According to ML-DFT (r2SCAN), the (001) face of LuHf2ON3 [Cmcm] has an IP of 4.85 eV.
At the ML-DFT (r2SCAN) level, the (110) face of chalcopyrite copper iron selenide shows an IP of 5.53 eV.
According to ML-r2SCAN+rVV10, the (100) face of Cs4Zr2SnO8 [P-42m] has an IP of 4.13 eV.
According to ML-DFT (r2SCAN), the (001) face of V3O7F [Pmmn] has an IP of 8.79 eV.
At the ML-r2SCAN+rVV10 level, the (20-1) face of Ag3HgBr3 [C2/m] shows an IP of 6.00 eV.
According to ML-DFT (r2SCAN), the (001) face of KLiLa2V2O8 [P21/m] has an IP of 1.87 eV.
According to ML-r2SCAN+rVV10, the (100) face of TeONH [Pnma] has an IP of 5.40 eV.
According to ML-DFT (r2SCAN), the (110) face of NaRaBWO6 [F-43m] has an IP of 6.12 eV.